Rough figures, taken from calculations and perturbed at random

[approximate HSE06] monoclinic HfO2, indium substituting for hafnium beside substitutional carbon on the oxygen sublattice: reaction energy gain for C_O(+1) + In_Hf(-1) → C_O–In_Hf(0) = 0.75 eV